- Li3GdSb2O6 [P-3m1]: ML-r2SCAN shifted to the HSE06 gap refractive index at 589 nm (across c) 2.07
- rhombohedral Li$_{3}$Ag$_{3}$Sn [R3m, rhombohedral]: ML-DFT-r2SCAN vibrational free energy (1000 K) -427 meV/atom